Surrogate-model predictions

With ML-estimated HSE06 hybrid DFT, we obtain for the Va_O-Mn_i complex in monoclinic hafnium dioxide [P21/c] (remark: shallow levels aren't counted) a (2+/+) defect level above the top of the valence band of 3.4 eV.